Estimated by a model fitted to DFT

[ML-predicted r²SCAN+rVV10] tetragonal Zr2Ni(110) with an AuCu3-type TmIn3(110) overlayer: ideal work of separation = 3 J m⁻²
[ML-predicted r²SCAN+rVV10] hexagonal Nb2AlC(10-10) with a fcc Pt(100) overlayer: ideal work of separation = 4.3 J m⁻²
[ML-predicted r²SCAN+rVV10] Fm-3m PaN(100) on Fm-3m KCl(100) (remark: this method failed a lab check: work of separation): ideal work of separation = 0.4 J m⁻²
[ML-predicted r²SCAN+rVV10] orthorhombic OsP2(001) with a hexagonal Ti(0001) overlayer (remark: this method failed a lab check: work of separation): ideal work of separation = 5.3 J m⁻²
[ML-predicted r²SCAN+rVV10] cubic PbSe(100) with a cubic MgPd(110) overlayer (remark: this method failed a lab check: work of separation): ideal work of separation = 1.1 J m⁻²
[ML-predicted r²SCAN+rVV10] I-4 ZnAl2Se4(001) on P21/c Ca3WO6(001): ideal work of separation = 1.6 J m⁻²
[ML-predicted r²SCAN+rVV10] P-6m2 MoP(10-10) on R3m MoS2(0001) (remark: this method failed a lab check: work of separation): ideal work of separation = 0.4 J m⁻²
[ML-predicted r²SCAN+rVV10] tetragonal AlGaAs2(001) [zincblende (100)] with a hexagonal Hf(10-11) overlayer (remark: this method failed a lab check: work of separation): ideal work of separation = 2.6 J m⁻²
[ML-predicted r²SCAN+rVV10] cubic CoSi(100) with a cubic FeRh(111) overlayer: ideal work of separation = 3.6 J m⁻²
[ML-predicted r²SCAN+rVV10] cubic KHgF3(110) with an orthorhombic PdSi(101) overlayer (remark: this method failed a lab check: work of separation): ideal work of separation = 1.6 J m⁻²
[ML-predicted r²SCAN+rVV10] Ibam SiSe2(110) on Cmcm AgCuS(110): ideal work of separation = 0.4 J m⁻²
[ML-predicted r²SCAN+rVV10] tetragonal ZrO2(101) with a rhombohedral YI3(0001) overlayer: ideal work of separation = 0.3 J m⁻²
[ML-predicted r²SCAN+rVV10] P63/mmc AuSn(0001) on Cmcm HfSi2(010): ideal work of separation = 3 J m⁻²
[ML-predicted r²SCAN+rVV10] tetragonal ZrAl3(101) with a hexagonal Ti(0001) overlayer: ideal work of separation = 3.8 J m⁻²
[ML-predicted r²SCAN+rVV10] L-Mg2NF(001) with an orthorhombic CrB(010) overlayer (remark: this method failed a lab check: work of separation): ideal work of separation = 3 J m⁻²
[ML-predicted r²SCAN+rVV10] I4/mmm In(101) on R-3m Ba2NF(01-12) (remark: this method failed a lab check: work of separation): ideal work of separation = 0.6 J m⁻²